Neural-network predictions for possibly hypothetical materials (not first-principles results)

We ran ML-r2SCAN on KTaTeO6 [P-31c] and found that its electron effective mass is 0.83 mₑ.